Surrogate-model predictions for known or invented materials (not calculations).

crystal	symmetry	case	method	work function [eV]
Ta2Rh5Al	Pbam	(201) surface	ML-r²SCAN	4.89
CuMg₃Li (010)	Cmcm	-	ML-r²SCAN	3.38
Zn₄Pt₄Ba₃ (110)	Cmcm	-	ML-r²SCAN	2.44
Rh₃Ni₈Sc (101̄3)	P6₃/mmc	-	ML-r²SCAN	4.45
BaSn4Bi2	Cmmm	(041) surface	ML-GGA-PBEsol	3.75
Pt₁₂Ag₅Cu₈Tb₅ (001)	Pmm2	-	ML-r²SCAN	4.45
PtHgSn₂LaSr (100)	P4/mbm	-	ML-RPBE	3.47
Nb15Al3Sn2	R-3	(01-12) surface	ML-r²SCAN	4.01
Zr₃I₄Sb₂ (201)	C2	-	ML-r²SCAN	4.09
Au₃Ga₄Ti₃Rb₂ (010)	Cmmm	-	ML-r²SCAN	1.65
Ta4CrFe3Se8	R3	(10-17) surface	ML-GGA-PBEsol	4.51
Co₆TiSc (100)	Fm3̄m	-	ML-LDA	4.48